Approximate values: calculated results with some random noise added.

The approximate r²SCAN functional places the segregation energy E$_{seg}$ from the In$_{0.5}$Al$_{0.5}$P interior for In$_{0.5}$Al$_{0.5}$P on (001) In$_{0.5}$Ga$_{0.5}$P with S substitution for P at the interface (2D concentration of 1.55×10¹⁴ atoms per cm²) at about -0.04 eV.
If approximate r²SCAN is used for the Sc-for-Al or Sc-for-In substitution at the heterointerface of In$_{0.5}$Al$_{0.5}$As on (001)-oriented InP (2D concentration of 0.72×10¹⁴ atoms per cm²), the resulting segregation energy E$_{seg}$ from the InP interior is about -0.02 eV.
With the approximate HSE06 functional, the energy of segregation from the germanium interior to the interface for Cl in an interfacial interstitial site of the Ge-on-Si(110) heterostructure (2D concentration of 1.59×10¹⁴ atoms per cm²) (remark: another sort of site lies lower) works out to about -0.01 eV.
As for the In$_{0.25}$Ga$_{0.75}$As/GaAs(001) heterojunction with an interfacial F interstitial (2D concentration of 0.78×10¹⁴ atoms per cm²), the segregation energy E$_{seg}$ from the GaAs interior with approximate r²SCAN comes out at about -0.2 eV.
With approximate r²SCAN, the energy of segregation from the silicon interior to the interface for Tl in place of Ge or Si at the interface of Si0.75Ge0.25 on Si(110) (0.6×10¹⁴ per cm²) (remark: the alloy is an ordered stand-in) is -0.1 eV.
For Al$_{0.25}$Ga$_{0.75}$N on (0001) GaN with Sb substitution for N at the interface (2D concentration of 0.71×10¹⁴ atoms per cm²), we find the approximate r²SCAN segregation energy E$_{seg}$ from the GaN interior to be about -0.04 eV.
If approximate r²SCAN is used for C in place of Ge or Si at the interface of Ge on Si(111) (1.95×10¹⁴ per cm²), the resulting energy of segregation from the germanium interior to the interface is about -0.2 eV.
In this work, the energy of segregation from the germanium interior to the interface for Cu as an interstitial at the interface of Ge on Si(111) (1.95×10¹⁴ per cm²) (remark: another sort of site lies lower) at the approximate r²SCAN level is -0.60 eV.
With exchange and correlation described by approximate r²SCAN, the segregation energy E$_{seg}$ from the Si$_{0.5}$Ge$_{0.5}$ interior for H (interstitial) at the boundary between the Si$_{0.5}$Ge$_{0.5}$ layer and the underlying Si(110) (2D concentration of 1.19×10¹⁴ atoms per cm²) (remark: the alloy is an ordered stand-in) is -0.07 eV.
The approximate r²SCAN value of the segregation energy E$_{seg}$ from the Si$_{0.75}$Ge$_{0.25}$ interior for F (interstitial) at the boundary between the Si$_{0.75}$Ge$_{0.25}$ layer and the underlying Si(001) (2D concentration of 0.84×10¹⁴ atoms per cm²) (remark: the alloy is an ordered stand-in) is -0.01 eV.
For Al_Ge or Al_Si at the Ge/Si$_{0.25}$Ge$_{0.75}$(001) heterointerface (2D concentration of 1.59×10¹⁴ atoms per cm²) (remark: the alloy is an ordered stand-in), approximate HSE06 gives the segregation energy E$_{seg}$ from the Si$_{0.25}$Ge$_{0.75}$ interior as -0.11 eV.
The approximate r²SCAN result for the segregation energy E$_{seg}$ from the Si$_{0.5}$Ge$_{0.5}$ interior of substitutional B on Ge or Si sites at the Si$_{0.5}$Ge$_{0.5}$/Ge(001) interface (2D concentration of 0.78×10¹⁴ atoms per cm²) (remark: the alloy is an ordered stand-in) is about -0.03 eV.
Approximate r²SCAN puts the segregation energy E$_{seg}$ from the Si$_{0.25}$Ge$_{0.75}$ interior for Pb_Ge or Pb_Si at the Ge/Si$_{0.25}$Ge$_{0.75}$(001) heterointerface (2D concentration of 1.59×10¹⁴ atoms per cm²) (remark: the alloy is an ordered stand-in) at 0.03 eV.
Result for Sb in place of Ge or Si at the interface of Ge on Si(001) (0.84×10¹⁴ per cm²), approximate r²SCAN level, energy of segregation from the germanium interior to the interface: -0.13 eV.
